crystal; symmetry; functional; formation energy per atom [eV atom⁻¹]
Co13Pd2; P42/mnm; ML-r2SCAN; 0.05